Surrogate-model predictions

ML-estimated HSE06 run on wurtzite GaN, Li-on-Ga substitution adjacent to Sn on the Ga sublattice (remark: shallow levels aren't counted) finished: transition level above valence band (+1/0) = 0.22 eV
surrogate HSE06 run on zinc-blende GaAs, extra, interstitial Cr atom paired with an extra, interstitial Li atom (remark: shallow levels aren't counted) finished: ε(+2/+1) above the valence band maximum = 0.61 eV
ML-estimated HSE06 run on Hf0.5Zr0.5O2 in hafnia's polar orthorhombic form, with Hf and Zr in alternate (001) planes, Ba_Zr substitutional defect directly beside the P-on-O substitution (remark: shallow levels aren't counted) finished: transition level for +5/+3 relative to the VBM = 1.83 eV
ML-HSE06 run on rutile GeO2, As at a Ge site paired with C on the O site (remark: shallow levels aren't counted) finished: +7/+5 ionization level above the VBM = 0.19 eV
ML-estimated HSE06 run on alpha-Al2O3 (R-3c), single Al vacancy and Li on the Al sublattice side by side (remark: shallow levels aren't counted) finished: thermodynamic +3/+2 level above the valence band = 0.08 eV
ML-predicted HSE06 run on w-AlN, C_N substitutional defect as a nearest neighbour of an interstitial N atom (remark: shallow levels aren't counted) finished: transition level above valence band (-2/-4) = 5.53 eV
ML-HSE06 run on quartz (SiO2) (P3221), Ge on Si's site next to interstitial C (remark: shallow levels aren't counted) finished: 0/-1 level, VBM-referenced = 5.28 eV
ML-predicted HSE06 run on polar orthorhombic HfO2, Sc on Hf's site next to Si on Hf's site (remark: shallow levels aren't counted) finished: location of ε(+2/+1) above the valence band edge = 0.51 eV
ML-HSE06 run on 4H-carborundum, Pd-on-C substitution neighboring a vanadium-on-Si substitution (remark: shallow levels aren't counted) finished: (+/2+) charge transition level above the VBM = 0.37 eV
surrogate HSE06 run on diamond, Pt_C-Na_i pair (remark: shallow levels aren't counted) finished: transition level above valence band (+1/0) = 1.93 eV
ML-predicted HSE06 run on beta-Ga2O3 (C2/m), Al on Ga's site next to B on Ga's site (remark: shallow levels aren't counted) finished: +1/0 charge-state transition energy above the VBM = 0.62 eV
ML-HSE06 run on InGaZnO4 (P2/m), beryllium in place of one gallium atom next to beryllium substituting for indium, an ordered alloy (remark: shallow levels aren't counted) finished: transition level above valence band (-1/-2) = 1.27 eV
ML-estimated HSE06 run on monoclinic ZrO2, F interstitial immediately neighbouring one Te atom in place of a host O atom (remark: shallow levels aren't counted) finished: ε(+5/+3) above the valence band maximum = 0.9 eV
ML-HSE06 run on zinc-blende GaP (F-43m), single Mn interstitial in the first coordination shell of interstitial Cr (remark: shallow levels aren't counted) finished: ε(+3/+2) − E_V = 0.08 eV
surrogate HSE06 run on β-Si3N4, C-on-Si substitution and B occupying one Si site side by side (remark: shallow levels aren't counted) finished: ε(-2/-3) − E_V = 4.65 eV
ML-predicted HSE06 run on anatase (TiO2), Ag_Ti substitutional defect directly beside the Si-on-Ti substitution (remark: shallow levels aren't counted) finished: ε(+1/0) above the valence band maximum = 0.81 eV
ML-predicted HSE06 run on sphalerite ZnTe, vacant zinc site beside indium substituting for zinc (remark: shallow levels aren't counted) finished: transition level for 0/-1 relative to the VBM = 0.22 eV
ML-estimated HSE06 run on bulk 2H-MoS2, single Sr atom replacing Mo and one Na atom in place of a host Mo atom on neighbouring sites (remark: shallow levels aren't counted) finished: 0/-1 level relative to the VBM = 0.22 eV
surrogate HSE06 run on cubic Y2O3, complex of substitutional P on the Y site and Sc on the Y sublattice at nearest-neighbour separation (remark: shallow levels aren't counted) finished: thermodynamic charge transition level (+2/0) from the valence band = 3.78 eV
ML-estimated HSE06 run on wurtzite ZnO, substitutional Te on the O site directly beside a single O vacancy (remark: shallow levels aren't counted) finished: thermodynamic +2/0 level above the valence band = 1.63 eV
ML-estimated HSE06 run on h-BN (P63/mmc), Hf_B substitution paired with a missing N atom (remark: shallow levels aren't counted) finished: -1/-2 level, VBM-referenced = 5.51 eV
ML-predicted HSE06 run on ZrSiO4 (I41/amd), Fe_Si-V_Zr complex (remark: shallow levels aren't counted) finished: ε(+2/+1) − E_V = 0.58 eV
surrogate HSE06 run on rutile SnO2 (P42/mnm), nearest-neighbour configuration of the Cu interstitial and Cr at an interstitial site (remark: shallow levels aren't counted) finished: +5/+3 level relative to the VBM = 0.93 eV
ML-estimated HSE06 run on cubic In2O3, complex of a single Cu interstitial and Al at a site normally held by In at nearest-neighbour separation (remark: shallow levels aren't counted) finished: (+3/+2) level measured from the valence band maximum = 0.23 eV